| Crystal | Symmetry | Functional | Remark | Result |
|---|---|---|---|---|
| amorphous 54.5SnO₂-38.5HfO₂-7In₂O₃ (mol%) | - | ML-r2SCAN+rVV10 | a learned potential made the glass | elastic modulus 132 GPa |
| cubic HoAs(100) contact on tetragonal Ba₂ZrS₄(001) | - | ML-r2SCAN+rVV10 with HSE06 band edges | this method failed a lab check; 4f levels left out | n-type barrier height -0.3 eV |
| amorphous Ho₀.₇Sc₀.₃O₁.₅/GaN heterojunction | - | ML-r2SCAN with hybrid band edges | a learned potential made the glass; this method failed a lab check; 4f levels left out | conduction band offset (CBO, barrier for electrons) 1.4 eV |
| silver sodium zinc oxide AgNaZnO₂ | C2/c, no. 15 | ML-r²SCAN | - | predicted electronic band gap 1.2 eV |
| intermetallic Ca₂Pd₃Ir | I4̄2m, no. 121 | ML-r²SCAN | - | shear modulus G 41 GPa |
| K₂Ba₂FeNb₃O₁₂ | R3m, no. 160 | ML-HSE | - | predicted electronic band gap 3.1 eV |
| MgPd/AlGaN₂(0001) | - | ML-r2SCAN with HSE06 band edges | this method failed a lab check | n-type barrier height 1.9 eV |
| monoclinic MoTe₂(001)/tetragonal CuInS₂(110) junction | - | ML-r2SCAN+rVV10 | this method failed a lab check | work of separation per unit area 0.3 J/m2 |